Surrogate-model predictions

Task: estimate the ML-predicted HSE06 result for Al on Ga's site next to Be on Ga's site in zinc-blende GaP.
Answer: binding energy (positive if they attract) (Fermi level at the valence band's top) 0.01 eV

Q: What does surrogate HSE06 give for a nearest-neighbor pair of magnesium replacing a silicon atom and copper substituting for silicon in α-quartz SiO2?
A: The binding energy (positive if they attract) (Cu_Si(-1) + Mg_Si(-1) → Cu_Si–Mg_Si(-2)) is 1.11 eV.

Q: What does surrogate HSE06 give for the nearest-neighbour pair of one Li atom in place of a host B atom and the H_i defect in h-BN (remark: shallow levels aren't counted)?
A: The ε(0/-1) referenced to the valence band edge is 1.38 eV.

Task: estimate the ML-r2SCAN result for Zr_B–V_B pair [-4] in BAs (zinc-blende).
Answer: kinetic barrier to long-range diffusion 3.83 eV

Q: What does surrogate HSE06 give for one Li atom in an interstitial position directly beside Be at an interstitial site in diamond (remark: shallow levels aren't counted)?
A: The +2/+1 charge-state transition energy above the VBM is 1.61 eV.

Task: estimate the ML-HSE06 result for Ge on Al's site next to interstitial Mn in alpha-Al2O3 (space group R-3c) (remark: shallow levels aren't counted).
Answer: E(+4/+3) − E_VBM 1.17 eV

Q: What does estimated HSE06 give for the first-neighbour pair formed by the W-on-Zn substitution and a single P atom replacing In in InGaZnO4 (space group P2/m) (an ordered alloy) (remark: shallow levels aren't counted)?
A: The charge transition level (+4/+3) below the conduction band minimum is 0.81 eV.

Q: What does estimated HSE06 give for Ba at a site normally held by Zr adjacent to the Be_Zr substitutional defect in monoclinic ZrO2?
A: The binding energy evaluated at mid-gap is 0.28 eV.

Task: estimate the ML-estimated HSE06 result for a complex of Re replacing a Zn atom and a Sn_Zn substitution in wurtzite ZnO.
Answer: defect-pair binding energy for Re_Zn(+1) + Sn_Zn(+1) + e⁻ → Re_Zn–Sn_Zn(+1) 0.28 eV

Q: What does ML-predicted r2SCAN give for Ni_Ti–V_Ti pair [-2] in rutile TiO2?
A: The hopping barrier for long-range diffusion is 1.83 eV.

Q: What does ML-predicted HSE06 give for the Sc_Zr-Cu_i complex in HfZrO4 (space group Pc) (an ordered alloy) (remark: shallow levels aren't counted)?
A: The CBM-referenced depth of ε(+2/+1) is 4.84 eV.

Task: estimate the ML-HSE06 result for interstitial C with substitutional I on the O site as its nearest neighbour in baddeleyite-type HfO2.
Answer: association energy for I_O(+1) + C_i(+4) → I_O–C_i(+5) -0.4 eV

Task: estimate the ML-estimated HSE06 result for the La-on-Si substitution and interstitial F side by side in silicon.
Answer: reaction energy gain for La_Si(0) + F_i(+1) → La_Si–F_i(+1) 1.03 eV

Task: estimate the estimated HSE06 result for a N atom occupying a Ge site paired with a Ni_i interstitial in diamond-cubic Ge (space group Fd-3m).
Answer: binding energy (positive if they attract) (N_Ge(+1) + Ni_i(0) → N_Ge–Ni_i(+1)) 0.4 eV

Q: What does ML-HSE06 give for the +2 state of interstitial Ge in Y2O3 (bixbyite)?
A: The migration enthalpy is 1.5 eV.

Q: What does ML-predicted HSE06 give for F substituting for Te beside substitutional F on the Te sublattice in zinc-blende CdTe?
A: The Fermi-level-dependent binding energy at mid-gap is 0.23 eV.

Task: estimate the surrogate r2SCAN result for Sr interstitial with charge +2 in cuprite Cu2O.
Answer: activation energy for migration 0.48 eV

Q: What does estimated HSE06 give for the first-neighbour pair formed by Si occupying one Ge site and one Y atom in place of a host Ge atom in quartz-type GeO2 (remark: shallow levels aren't counted)?
A: The +2/+1 transition level relative to the CBM (downward) is 4.93 eV.

Q: What does ML-estimated HSE06 give for the nearest-neighbour pair of Ca at a site normally held by Be and one Na atom in place of a host Be atom in wurtzite BeO (remark: shallow levels aren't counted)?
A: The transition level below conduction band (-1/-3) is 0.13 eV.

Q: What does estimated HSE06 give for Zn substituting for W next to Zn in place of one W atom in 2H-WSe2 (space group P63/mmc) (remark: shallow levels aren't counted)?
A: The thermodynamic -1/-2 level above the valence band is 0.73 eV.

Q: What does ML-predicted HSE06 give for the -2 state of vacancy-assisted Nb on Zn sites (with V_Zn) in zinc-blende ZnS?
A: The activation energy for migration is 1.7 eV.

Q: What does ML-predicted r2SCAN give for Cr interstitial, q = +1 in CaF2 (fluorite-type)?
A: The kinetic barrier to long-range diffusion is 1.9 eV.

Q: What does ML-estimated r2SCAN give for the Mo interstitial, q = +4 in AlN (space group P63mc) (wurtzite)?
A: The diffusion barrier is 2.25 eV.

Task: estimate the surrogate r2SCAN result for vacancy-mediated Hf diffusion in TaN (space group P-6m2) (WC-type, on Ta's site, paired with a vacancy of Ta).
Answer: activation energy for migration 4.12 eV

Task: estimate the ML-predicted HSE06 result for a nearest-neighbor pair of W substituting for In and S at a P site in zinc-blende InP (remark: shallow levels aren't counted).
Answer: (+1/0) level measured from the valence band maximum 1.25 eV

Task: estimate the ML-predicted HSE06 result for the Li_Ga-Te_N pair in wurtzite GaN (space group P63mc).
Answer: binding energy (positive if they attract) (Fermi level at the valence band's top) 4.17 eV

Task: estimate the ML-estimated HSE06 result for Y on the Ga site paired with a Ga atom at an interstitial site in β-Ga2O3.
Answer: binding energy (positive if they attract) (between neutral defects) 0.23 eV

Q: What does surrogate HSE06 give for an aluminum atom occupying a gallium site paired with fluorine at an arsenic site in zinc-blende GaAs (space group F-43m)?
A: The reaction energy gain for Al_Ga(0) + F_As(-2) → Al_Ga–F_As(-2) is 0.61 eV.

Q: What does estimated HSE06 give for the Pd_C-O_i complex in 4H-SiC?
A: The binding energy (positive if they attract) (Fermi level at mid-gap) is 1.36 eV.

Q: What does ML-HSE06 give for the W_Al-N_i complex in zinc-blende AlAs (remark: shallow levels aren't counted)?
A: The thermodynamic +1/0 level above the valence band is 0.94 eV.

Task: estimate the ML-HSE06 result for Ti substituting for Si and substitutional N on the O site side by side in orthorhombic Si2N2O.
Answer: pair binding energy for a Fermi level at mid-gap 0.08 eV

Q: What does ML-predicted HSE06 give for a nearest-neighbor pair of an O vacancy and a Nb atom occupying a Zr site in zircon (ZrSiO4)?
A: The complex binding energy, Nb_Zr(+1) + v_O(+2) → Nb_Zr–v_O(+3) is -0.33 eV.